Machine-learning estimates, not calculations

Crystal, Symmetry, Case, Method, Result
zircon-type ZrSiO₄, -, Ni-Mg pair (Niᵢ–Mg_Si), ML-predicted hybrid DFT (HSE06), "binding energy Eb (Mg_Si²⁻ + Niᵢ⁺ ⇌ (Mg_Si-Niᵢ)⁻, energy cost of separating the pair) 1.38 eV"
ZnGaInO₄, "P2/m, no. 10", "F-Sc pair (Fᵢ–Sc_Ga), alloy in an ordered configuration", ML-hybrid DFT (HSE06), "binding energy Eb (Sc_Ga⁰ + Fᵢ⁰ ⇌ (Sc_Ga-Fᵢ)⁰, energy cost of separating the pair) 0.49 eV"